Surrogate-model predictions

crystal	space group	system	method	remark	result
wurtzite AlN	P63mc	Sn on Al's site next to interstitial Cl	ML-predicted HSE	-	association energy (neutral pair from neutral constituents, > 0 is attractive) 2.35 eV
ordered Hf0.5Zr0.5O2	Pc, #7	Y-K pair (Y(Zr)–K(Zr)), ordered alloy structure	ML-HSE	shallow levels aren't counted	E(0/-) - E_VBM 1.18 eV
monoclinic hafnium oxide	P21/c, #14	S-As pair (S(O)–As(Hf))	ML-HSE	shallow levels aren't counted	E(3+/+) - E_VBM 1.7 eV
β-gallium oxide	C2/m, #12	vanadium interstitial defect neighboring a Zr-on-Ga substitution	ML-estimated HSE	shallow levels aren't counted	E_CBM - E(3+/2+) 1.43 eV
4H-SiC	P63mc	N on Si's site next to interstitial Co	ML-estimated HSE	shallow levels aren't counted	E(0/-) - E_VBM 2.9 eV
molybdenite (molybdenum disulfide)	P63/mmc, #194	Mg-B pair (Mg(Mo)–B(Mo))	surrogate HSE	shallow levels aren't counted	E(0/-) - E_VBM 0.33 eV
beta-silicon nitride	P63/m, #176	Zr-C pair (Zr(Si)–C(N))	ML-predicted HSE	shallow levels aren't counted	E_CBM - E(+/0) 4.51 eV
m-zirconia	-	Ni-I pair (Ni(i)–I(O))	surrogate HSE	shallow levels aren't counted	E(3+/2+) - E_VBM 2.09 eV
alpha-quartz silica	P3221, #154	Fe-Al pair (Fe(Si)–Al(Si))	ML-estimated HSE	shallow levels aren't counted	E(-/2-) - E_VBM 3.65 eV
zinc-blende ZnTe	-	F interstitial migration, +1 charge state	estimated r²SCAN	-	migration barrier 0.77 eV
diamond cubic silicon	-	vanadium interstitial defect neighboring a Ni interstitial defect	surrogate HSE	-	association energy (Ni(i)^{×} + vanadium(i)^{×} → (Ni(i)-vanadium(i))^{×}, > 0 is attractive) 0.42 eV
GaInO4Zn	P2/m, no. 10	complex of zinc-site boron and gallium-site magnesium, alloy with ordered site occupancy	ML-predicted HSE	-	association energy (neutral pair from neutral constituents, > 0 is attractive) 3.11 eV